{"formula": "CsNa2P11", "sg": "P21, monoclinic", "case": "interstitial sodium", "xc": "ML-HSE06 hybrid DFT", "remark": "further charges may be stable", "(1+/0) donor level above the valence band [eV]": 2.15}
{"formula": "YSrCu", "sg": "Cmcm", "xc": "ML-r2SCAN, quasi-harmonic to first order", "mean linear thermal expansion coefficient at room temperature from r2SCAN [ppm/K]": 16.7}
{"formula": "Al4AsP3", "sg": "P-43m, cubic", "case": "interstitial aluminum (Al_i) diffusion, ion charge: 3, path: the easiest", "xc": "ML-r2SCAN on a learned potential's paths", "migration barrier Em [eV]": 1.30}
{"formula": "In2WO6", "sg": "P212121", "case": "interstitial Zn", "xc": "an ML model of the study of a defect (r2SCAN, against HSE06's band edges)", "remark": "further charges may be stable", "defect formation energy (DFE) with EF at the center of the band gap, under defect-favoring growth conditions [eV]": -0.48}
{"formula": "LuNi2", "sg": "I4/mmm, tetragonal", "xc": "ML-r2SCAN meta-GGA", "enthalpy of formation [eV/atom]": -0.33}
{"formula": "interface of β-Al0.75In0.25GaO3 with β-Al1.25In0.25Ga0.5O3, pseudomorphic on β-Al1.5Ga0.5O3(010)", "xc": "an ML model of a dielectric-dependent hybrid + SOC", "remark": "this method failed a lab check", "conduction band offset (β-Al1.25In0.25Ga0.5O3 relative to β-Al0.75In0.25GaO3) [eV]": 0.25}
{"formula": "alpha-trilithium nitride", "xc": "ML-HSE06 hybrid DFT", "high-frequency dielectric constant": 4.61}
{"formula": "Mg4Ta15Nb6VPd15", "sg": "P-4, tetragonal", "xc": "ML-r2SCAN meta-GGA", "plasma frequency [eV]": 2.78}
{"formula": "MnZr on amorphous HfO2", "xc": "ML-r2SCAN meta-GGA", "remark": "a learned potential made the glass", "unrelaxed interfacial separation energy per unit area [J/m2]": 3.37}
{"formula": "Al2O3/PdIr interface", "xc": "ML-r2SCAN meta-GGA", "remark": "a learned potential made the glass; this method failed a lab check", "WF_eff [eV]": 4.85}
{"formula": "Al (001) in contact with KCl (001)", "xc": "ML-r2SCAN+rVV10", "remark": "this method failed a lab check", "interface separation energy [J/m2]": 0.22}
{"formula": "rubidium hexafluoroplatinate(IV) (Rb2PtF6)", "sg": "P-3m1, trigonal", "case": "(10-10) surface plane, from the bulk band edges", "xc": "ML-HSE06 hybrid DFT", "ionisation energy [eV]": 7.18}